Estimated by a model fitted to DFT

We ran ML-predicted r2SCAN+rVV10 on fluorite-type NiSi₂(111) on a monoclinic TiS₃(001) substrate (remark: this method failed a lab check: work of separation) and found that its work of separation is 0.68 J/m^2.

When tetragonal Sr₂ZnN₂(110) on a cubic Ge(111) substrate is calculated with ML-predicted r2SCAN+rVV10, the work of separation is 1.55 J/m^2.

When cubic V₃Sb(100) on a rock-salt NaH(100) substrate is calculated with ML-predicted r2SCAN+rVV10 (remark: this method failed a lab check: work of separation), the work of separation is 1.04 J/m^2.

When Fe(110) bonded to NbC(110) is calculated with ML-predicted r2SCAN+rVV10 (remark: this method has passed no lab check, and failed one on pairs that react), the work of separation is 4.53 J/m^2.

We ran ML-predicted r2SCAN+rVV10 on hexagonal MgB₂(101̄1) on a fluorite CaF₂(110) substrate (remark: this method failed a lab check: work of separation) and found that its work of separation is 0.66 J/m^2.

We ran ML-predicted r2SCAN+rVV10 on tetragonal Ni₃P(110) on a TaN(101̄0) (P6̄m2) substrate and found that its work of separation is 1.66 J/m^2.

We ran ML-predicted r2SCAN+rVV10 on cubic YSe(100) on a L12 ScRh₃(110) substrate and found that its work of separation is 2.61 J/m^2.

When monoclinic NbSe₃(001) on a hexagonal PtSn(101̄1) substrate is calculated with ML-predicted r2SCAN+rVV10, the work of separation is 1.19 J/m^2.

When rhombohedral Ni₃C(112̄3) on an α-GaGeTe(0001) substrate is calculated with ML-predicted r2SCAN+rVV10 (remark: this method failed a lab check: work of separation), the work of separation is 1.1 J/m^2.

We ran ML-predicted r2SCAN+rVV10 on tetragonal SrTiN₂(001) on an orthorhombic InSbS₃(001) substrate and found that its work of separation is 0.71 J/m^2.

When hexagonal Ru(0001) on a trigonal Ti₂O(101̄0) substrate is calculated with ML-predicted r2SCAN+rVV10, the work of separation is 5.77 J/m^2.

We ran ML-predicted r2SCAN+rVV10 on hexagonal Zr(101̄1) on a tetragonal TiAl(101) substrate and found that its work of separation is 3.48 J/m^2.

We ran ML-predicted r2SCAN+rVV10 on P-3m1 Ag2F(10-10) on Pnma LaLuO3(100) (remark: this method failed a lab check: work of separation) and found that its work of separation is 1.45 J/m^2.

We ran ML-predicted r2SCAN+rVV10 on oP₁₀-CrB₄(001) on a bcc Ta(100) substrate and found that its work of separation is 4.76 J/m^2.

We ran ML-predicted r2SCAN+rVV10 on fcc Al(111) on a hexagonal NbAu₂(101̄1) substrate and found that its work of separation is 2.96 J/m^2.

We ran ML-predicted r2SCAN+rVV10 on P63/mmc Ho(10-11) on Pnma SrY2O4(001) (remark: this method failed a lab check: work of separation) and found that its work of separation is 1.82 J/m^2.

We ran ML-predicted r2SCAN+rVV10 on L10 NbIr(100) on a rutile RuO₂(100) substrate and found that its work of separation is 4.66 J/m^2.

When cubic InP(111)A on a monoclinic As₂Te₃(001) substrate is calculated with ML-predicted r2SCAN+rVV10, the work of separation is 0.57 J/m^2.

When I4/mcm Fe2B(001) on I-42d SiO2(110) is calculated with ML-predicted r2SCAN+rVV10 (remark: this method failed a lab check: work of separation), the work of separation is 2.25 J/m^2.

When Ti(0001) on TiO2(001) (brookite structure) is calculated with ML-predicted r2SCAN+rVV10 (remark: this method failed a lab check: a work of adhesion's change between two substrates), the work of separation is 3.55 J/m^2.

We ran ML-predicted r2SCAN+rVV10 on cubic LaMg₂(111) on a rhombohedral AgScO₂(0001) substrate (remark: this method failed a lab check: work of separation) and found that its work of separation is 3.6 J/m^2.

We ran ML-predicted r2SCAN+rVV10 on Ibam Ti6Ge5(010) on Cmcm Y3Ge4(001) and found that its work of separation is 2.05 J/m^2.

When Pm-3m CsPbCl3(100) on P-421m BaTe3(001) is calculated with ML-predicted r2SCAN+rVV10, the work of separation is 0.23 J/m^2.

When Fd-3m HfMo2(111) on Fm-3m ZrB12(111) is calculated with ML-predicted r2SCAN+rVV10, the work of separation is 7.84 J/m^2.